Machine-learning estimates, not calculations

At the ML-HSE06 level, one B atom in place of a host Si atom as a nearest neighbour of substitutional Sn on the Si site in 4H-SiC (P63mc) (remark: shallow levels aren't counted) shows a thermodynamic charge transition level (0/-1) from the valence band of 0.4 eV. According to estimated HSE06, a complex of the Mn-on-Al substitution and Ga on the O sublattice at nearest-neighbour separation in theta-Al2O3 (remark: shallow levels aren't counted) has a transition level above valence band (+1/0) of 3.31 eV. According to surrogate HSE06, the V_Hf-V_Hf complex in monoclinic HfO2 (remark: shallow levels aren't counted) has a transition level above valence band (0/-2) of 1.73 eV.